Surrogate-model predictions for real and hypothetical materials:

[ML-HSE] MgCrO4 (space group Cmcm, No. 63): high-frequency relative permittivity = 3.46
[ML-r²SCAN] Cs2Cu3P4H3O12 (space group P1, No. 1): high-frequency relative permittivity = 2.71
[ML-r²SCAN] ordered BeTe0.25S0.75 (space group I-42m, No. 121): high-frequency dielectric constant ε_∞ (r2SCAN) = 5.53
[ML-HSE] BaAl2CuHO3 (space group R-3, No. 148): high-frequency relative permittivity = 3.93
[ML-r²SCANh] Ca6Ti3Sn4O20 (space group Pm): high-frequency relative permittivity = 4.21
[ML-r²SCAN] Cd3BeS4 (space group I-42m, No. 121): high-frequency relative permittivity = 5.44
[ML-HSE] Ca3AcVSi7N14 (space group P-1, No. 2): high-frequency relative permittivity = 4.70
[ML-r²SCAN] K4Ac3YTe4O4 (space group P4/nmm, No. 129): high-frequency relative permittivity = 4.66